- Sr2La5TaSi4O19 (C2/m): ML-DFT (r2SCAN) conduction-band effective mass 5.5 mₑ
- WLaSbO6 (P-1): ML-DFT (r2SCAN) conduction-band effective mass 3.4 mₑ
- SrCa2MgSi2O8 (P-3m1): ML-DFT (r2SCAN) conduction-band effective mass 0.44 mₑ
- CdLiFrPo2 (I-4m2): ML-r²SCAN+rVV10 conduction-band effective mass 0.112 mₑ
- C14H15NO6 (P-1): ML-r²SCAN+rVV10 conduction-band effective mass 8.1 mₑ
- MoCu2O5 (C2/c): ML-DFT (r2SCAN) conduction-band effective mass 4.8 mₑ
- MoCdCaSrN6 (C2/c): ML-DFT (r2SCAN) conduction-band effective mass 2.14 mₑ
- Sr6Sb2AsN (P21/c): ML-r²SCAN+rVV10 conduction-band effective mass 0.236 mₑ
- CaGe2S2N2 (Pbcn): ML-DFT (r2SCAN) conduction-band effective mass 0.49 mₑ
- CrSc4LiO8 (C2/m): ML-r²SCAN+U conduction-band effective mass 2.07 mₑ
- MgBa3O4 (Pmc21): ML-DFT (r2SCAN) conduction-band effective mass 0.70 mₑ
- Ca3Se2SO12 (R-3m): ML-r²SCAN+U conduction-band effective mass 0.75 mₑ
- NaGaSi (F-43m): ML-DFT (r2SCAN) conduction-band effective mass 0.29 mₑ
- TiCr2Li2Te6 (C2/m): ML-DFT (r2SCAN) conduction-band effective mass 1.67 mₑ
- Sn2Zn2SbP3 (C2): ML-HSE06 with spin-orbit coupling where it matters, over all directions conduction-band effective mass 0.094 mₑ
- Sn4Cu3CaO12 (Im-3): ML-DFT (r2SCAN) conduction-band effective mass 6.9 mₑ